Neither calculated nor measured, every value below is a machine-learned model's estimate of what the named method would find. Some random noise has been added.

What does estimated r2SCAN+rVV10 give for the relaxed work of separation (cost per unit area of detaching the film, with the impurity on the more favourable face) of W(110)/Nb2C(0001) (anti-CdI2 structure) with oxygen impurities at 8.3e14 cm⁻² between film and substrate (remark: this method has passed no lab check, and failed one on pairs that react)? about 1.89 J/m².
Checked the estimated r2SCAN+rVV10 work of separation for an interface holding fluorine at 12.6 atoms per nm² between Ru(0001) and PbO(001) (litharge structure) (remark: this method failed a lab check: a work of adhesion's change between two substrates) and got 1.32 J/m².
Estimated r2SCAN meta-GGA puts the relaxed adhesion energy (work per area to split the interface, minimized over which surface keeps the impurity) for Mg(0001) on Hf-terminated SrHfO3(101) (orthorhombic perovskite structure) with an amount of nitrogen equivalent to 0.60 ML between them (remark: not checked against measurements) at 1.50 J/m².
According to estimated r2SCAN+rVV10, the relaxed work of separation (impurity left on the energetically preferred surface) for the Co(0001)-on-Sn-terminated SrSnO3(010) (orthorhombic perovskite structure) interface carrying titanium at 0.50 monolayer coverage (remark: this method failed a lab check: a work of adhesion's change between two substrates) equals about 3.2 J/m².
Q: What is the estimated r2SCAN meta-GGA interfacial work of separation for LaAlO3(10-14) (rhombohedral perovskite structure) covered first with chlorine impurities at 4.9e14 cm⁻² and then with Ag(111) (remark: not checked against measurements)? A: about 0.5 J/m².
In the estimated r2SCAN meta-GGA description of a film of Cr(110) on N-terminated Ti3AlN(001) (antiperovskite structure) with 6.9 atoms of hydrogen per square nanometre at the interface (remark: not checked against measurements), the work of separation (relaxed separated slabs minus the joined interface, per unit area, with the impurity on its preferred side) is 3.28 J/m².
Applied to Au(111) on VB(101) (CrB structure) with oxygen at an areal density of 3.0 nm^-2 trapped beneath the film (remark: not checked against measurements), estimated r2SCAN meta-GGA gives the separation energy per unit area (after relaxation, impurity kept on the side that minimizes the energy) as about 1.23 J/m².
For the interfacial work of separation (both surfaces relaxed, impurity retained by the one that binds it more strongly) of the Pd(111)-on-ZnO(10-10) (wurtzite structure) interface carrying sulfur at an areal density of 3.0 nm^-2 (remark: not checked against measurements), estimated r2SCAN meta-GGA yields about 0.61 J/m².
If estimated r2SCAN+rVV10 is used for Sn(100) bonded to Mo2N(100) (anti-anatase structure) with 3.0 atoms/nm² of chlorine in between (remark: this method has passed no lab check, and failed one on pairs that react), the resulting work of separation (relaxed separated slabs minus the joined interface, per unit area, with the impurity on its preferred side) is 1.2 J/m².
For Ca(001) deposited over 11.7 fluorine atoms per square nanometre on WC-terminated W2C(110) (ζ-Fe2N structure) (remark: not checked against measurements), estimated r2SCAN meta-GGA gives the impurity-modified work of separation as 2.30 J/m².
Using estimated r2SCAN+rVV10, we find that the work of separation (relaxed separated slabs minus the joined interface, per unit area, with the impurity on its preferred side) for a layer of Sn(100) on a substrate of NbN(001) (rock salt structure) with 6.2 oxygen atoms per square nanometre sandwiched between them (remark: this method has passed no lab check, and failed one on pairs that react) is about 0.9 J/m².
The estimated r2SCAN meta-GGA functional places the separation energy per unit area (after relaxation, impurity kept on the side that minimizes the energy) for Ni(001) deposited over a sheet density of 9.5e14 boron atoms per cm² on HfO2(001) (baddeleyite structure) (remark: not checked against measurements) at about 1.39 J/m².
The table lists the estimated r2SCAN meta-GGA relaxed work of separation for BaO-terminated BaTiO3(001) (cubic perovskite structure) coated with Mo(110), with a sheet density of 6.3e14 zirconium atoms per cm² at the boundary (remark: not checked against measurements) as about 1.2 J/m².
Evaluating the work of separation after relaxation for Ru-terminated RuSi(111) (caesium chloride structure) covered first with a sheet density of 2.0e14 titanium atoms per cm² and then with Cu(111) (remark: this method has passed no lab check, and failed one on pairs that react) with estimated r2SCAN+rVV10 gives 3.0 J/m².
Within the estimated r2SCAN+rVV10 approximation, the relaxed work of separation (cost per unit area of detaching the film, with the impurity on the more favourable face) for an overlayer of Sb(0001) on W2B(101) (CuAl2 structure) with fluorine at 11.8 atoms per nm² at the buried interface (remark: this method has passed no lab check, and failed one on pairs that react) takes the value about 0.4 J/m².
System: the Cu(001)/HfSiO4(101) (zircon structure) interface with sulfur at 0.83 monolayer coverage (remark: this method failed a lab check: a work of adhesion's change between two substrates); functional: estimated r2SCAN+rVV10; impurity-modified work of separation: 0.7 J/m².
